Machine-learning estimates

Compound	Method	Remark	Zero-frequency dielectric constant
amorphous Ni70Ge30 oxide	ML-r2SCAN	a learned potential made the glass	11
amorphous B52C38N10 at 2.160 g/cm³	ML-r2SCAN	a learned potential made the glass	12
a-Ti9Ge8Ta8.3La8O66.7	ML-r2SCAN	a learned potential made the glass	18
a-Al12.9Zr11.8Hf11.8Y1.5O49.1N13	ML-r2SCAN	a learned potential made the glass	19
amorphous Zn50S32Sn18 oxide	ML-r2SCAN	a learned potential made the glass	10
amorphous Hf85Al15 oxynitride with 43% N	ML-r2SCAN	a learned potential made the glass	22
a-Hf21.7Sc11.9Zn2.5O63.8	ML-r2SCAN	a learned potential made the glass	20
amorphous Te69La31 oxide	ML-r2SCAN	a learned potential made the glass	18
a-Hf27.7Sn10.2O34.8N27.3	ML-r2SCAN	a learned potential made the glass	23
a-GaAgSe (atomic ratio Ga:Ag:Se = 15:11:74)	ML-r2SCAN	a learned potential made the glass	16
amorphous Si83B17 oxynitride with 54% N	ML-r2SCAN	a learned potential made the glass	5.9
amorphous Ta39Ca34Hf27 oxide	ML-r2SCAN	a learned potential made the glass	17
a-La29.6Y10.4O60	ML-r2SCAN	a learned potential made the glass	24
a-InAs (atomic ratio In:As = 54:46)	ML-r2SCAN	a learned potential made the glass	24
a-Si22.4Al8.5B4.6O64.5	ML-r2SCAN	a learned potential made the glass	4.3
a-HfInSbSe (atomic ratio Hf:In:Sb:Se = 35:8:11:46)	ML-r2SCAN	a learned potential made the glass	22
a-Si20.5Al12.4Te2.5O64.6	ML-r2SCAN	a learned potential made the glass	5.3
a-Al19.2Si9.6W9.6O30.8N30.8	ML-r2SCAN	a learned potential made the glass	11
a-In16.6Ti10.5Hf6.5Sn2.5O63.9	ML-r2SCAN	a learned potential made the glass	20
amorphous Y64Sc23Al13 oxide	ML-r2SCAN	a learned potential made the glass	18
amorphous Co47P33Hf20 oxide	ML-r2SCAN	a learned potential made the glass	10
a-SnGeSb (atomic ratio Sn:Ge:Sb = 56:21:23)	ML-r2SCAN	a learned potential made the glass	30
amorphous Ga73B27 oxynitride with 40% N	ML-r2SCAN	a learned potential made the glass	10
amorphous Ge95Al5 oxynitride with 20% N	ML-r2SCAN	a learned potential made the glass	8
amorphous Ir89Ti7Nb4 oxide	ML-r2SCAN	a learned potential made the glass	15
a-Hf22.5Ba12.4Zr2.6O62.5	ML-r2SCAN	a learned potential made the glass	16
a-HfGaSeS (atomic ratio Hf:Ga:Se:S = 51:16:26:7)	ML-r2SCAN	a learned potential made the glass	18
amorphous Al50La33Ge17 oxide	ML-r2SCAN	a learned potential made the glass	14
a-Zn16.2Sn14.7W5.9O63.2	ML-r2SCAN	a learned potential made the glass	15
a-Mg34.9Al12.5Ca4.7O26.8N21.1	ML-r2SCAN	a learned potential made the glass	11
amorphous Zn65Sn25Si10 oxide	ML-r2SCAN	a learned potential made the glass	13
amorphous Ge54As7Te39	ML-r2SCAN	a learned potential made the glass	29